Cr2Na2O7 in C2/c
functional: ML-r²SCAN
electron band mass: 11 mₑ

TlNa3Cl4 in Ima2
functional: ML-r2SCAN+rVV10
electron band mass: 0.8 mₑ

MoCuLiO4 in P-1
functional: ML-r²SCAN
electron band mass: 5 mₑ

SnIn2Al2Se7 in P42/mnm
functional: ML-r2SCAN+rVV10
electron band mass: 0.6 mₑ

PrCoC6N6 in Pmn21
functional: ML-r²SCAN
electron band mass: 4 mₑ

Cu4Na4OCl10 in C2/c
functional: ML-r²SCAN
electron band mass: 29 mₑ

Zn2TiC2N16 in Pca21
functional: ML-r²SCAN
electron band mass: 8 mₑ

In3AlSb3As in Cc
functional: ML-r²SCAN
electron band mass: 0.05 mₑ

C16H12SrClF2O4Nb in P-1
functional: ML-r2SCAN+rVV10
electron band mass: 14 mₑ

HgLu2S4 in Fd-3m
functional: ML-r²SCAN
electron band mass: 0.16 mₑ

In8As6Te3 in I-43m
functional: ML-r2SCAN+rVV10
electron band mass: 0.06 mₑ

PAlSeAs in P-3m1
functional: ML-r2SCAN+rVV10
electron band mass: 0.4 mₑ

C11H10O3N2Se in Cm
functional: ML-r2SCAN+rVV10
electron band mass: 6 mₑ

Ag2CaBaSb2 in P-3m1
functional: ML-r2SCAN+rVV10
electron band mass: 0.4 mₑ

LuAgFr2F6 in Fm-3m
functional: ML-r²SCAN
electron band mass: 0.5 mₑ

K2Hf2Si3Ag2O12 in P1
functional: ML-r²SCAN
electron band mass: 0.6 mₑ

CeH2I2 in R-3m
functional: ML-r2SCAN+rVV10
electron band mass: 26 mₑ

In2Ra3O5F2 in I4/mmm
functional: ML-r²SCAN
electron band mass: 0.3 mₑ

Pd2ThO4 in I41/a
functional: ML-r²SCAN
electron band mass: 1.7 mₑ

RbTlSe2H2 in R-3c
functional: ML-r²SCAN
electron band mass: 0.3 mₑ

SrZn3SnN4 in I41/a
functional: ML-r²SCAN
electron band mass: 0.15 mₑ

SnAg2P2H4Se7 in P-1
functional: ML-r2SCAN+rVV10
electron band mass: 0.7 mₑ

BeHgSe2 in I-42d, carriers: both
functional: ML-HSE06 with spin-orbit coupling where it matters
electron band mass: 0.16 mₑ

C13H16At2N4O in P-1
functional: ML-r2SCAN+rVV10
electron band mass: 5 mₑ

TaCaO2P in Pmn21
functional: ML-r²SCAN
electron band mass: 0.5 mₑ

K7BaY2B15O30 in R32
functional: ML-r²SCAN
electron band mass: 0.6 mₑ

In4Cr6Ba5Te20 in Pca21
functional: ML-r²SCAN
electron band mass: 1.1 mₑ

Y3ScTe6 in R-3
functional: ML-r2SCAN+rVV10
electron band mass: 1.3 mₑ

Sr10H10Br2O6 in Cc
functional: ML-r2SCAN+rVV10
electron band mass: 2.1 mₑ

CrCuRbF6 in C2/c
functional: ML-r2SCAN+U
electron band mass: 27 mₑ

RbNaRe2O8 in C2/m
functional: ML-r²SCAN
electron band mass: 6 mₑ

ScNiRbCl6 in P312
functional: ML-r2SCAN+U+rVV10
electron band mass: 24 mₑ